Machine-learning estimates, not calculations

Within ML-predicted r2SCAN+rVV10, Cr₃C(001) on Cu(100) is found to have a work of separation of 4.2 J/m2.